Estimates from a network trained on simulations for real and hypothetical materials

| compound | space group | method | largest clamped film e31f [C/m²] |
|---|---|---|---|
| Rb₂PbSiS₄ | I4̄2m, tetragonal | ML-DFT-r2SCAN | 0.52 |
| CaP | P-62m | ML-r2SCAN+rVV10 and r2SCAN | 0.108 |
| LaCoIrO₆ | P312, trigonal | ML-r2SCAN+U and HSE06 | 0.63 |
| Sr₂GaSbO₆ | R3, rhombohedral | ML-DFT-r2SCAN | 0.94 |
| Sc₆TiO₈(AsO₄)₂ | C2, monoclinic | ML-DFT-r2SCAN | 0.71 |
| Hg₃Se₂Br₂ | I2₁3, cubic | ML-DFT-r2SCAN | 0.237 |
| LaScZn₂As₂O₂ | P4mm, tetragonal | ML-DFT-r2SCAN | 1.55 |
| KB₃Se₅ | P2₁2₁2, orthorhombic | ML-r2SCAN+rVV10 and r2SCAN | 0.172 |
| BaCu₂ZrS₄ | I222, orthorhombic | ML-DFT-r2SCAN | 0.351 |
| Ca2La2SrTi3O12 | P1 | ML-DFT-r2SCAN | 3.02 |
| MgCd₃S₄ | P4̄3m, cubic | ML-r2SCAN+rVV10 and r2SCAN | 0.347 |
| YMgP2S6 | R3 | ML-r2SCAN+rVV10 and r2SCAN | 0.144 |
| InTiTaO₆ | P312, trigonal | ML-DFT-r2SCAN | 0.69 |
| Ta₂CdAg₄SnS₁₀ | P1, triclinic | ML-DFT-r2SCAN | 0.302 |
| SrNa₂TiSe₃S | P1, triclinic | ML-r2SCAN+rVV10 and r2SCAN | 0.271 |
| ZnGeSb₂ | I4̄2d, tetragonal | ML-r2SCAN+rVV10 and r2SCAN | 0.143 |
| neptunium dioxide | Pmc2₁, orthorhombic | ML-DFT-r2SCAN | 0.94 |
| MgSnAsP | I2₁2₁2₁, orthorhombic | ML-DFT-r2SCAN | 0.099 |
| SeOP | P21 | ML-r2SCAN+rVV10 and r2SCAN | 0.127 |
| Cu2ZnSiS4 | P-421m | ML-DFT-r2SCAN | 0.100 |
| Y₃LuNb₂O₁₁ | Cc, monoclinic | ML-DFT-r2SCAN | 0.99 |
| NaNdSiS4 | P21 | ML-r2SCAN+rVV10 and r2SCAN | 0.41 |
| ZnSiAsP | Cc, monoclinic | ML-DFT-r2SCAN | 0.148 |
| CdBe₄Se₄S | Imm2, orthorhombic | ML-r2SCAN+rVV10 and r2SCAN | 0.117 |